# Output of a DFT surrogate for materials that may not exist

Q: What does ML-r2SCAN+rVV10 give for C8H20Cl2NiHf4O4 in P-1?
A: The mean electron mass is 12.9 electron masses.

Task: estimate the ML-r2SCAN+rVV10 result for CdBe2S3 in Fdd2.
Answer: estimated band gap 3.44 eV

Q: What does ML-HSE give for PSY2 in I41/amd, tetragonal?
A: The estimated band gap is 0.00 eV.

Task: estimate the ML model of a dielectric-dependent hybrid + SOC result for a KTaO3/SrSnO3 heterostructure, coherently strained to (001)-oriented Ba0.5Pb0.5TiO3 (remark: this method failed a lab check).
Answer: hole barrier from the first layer into the second 0.46 eV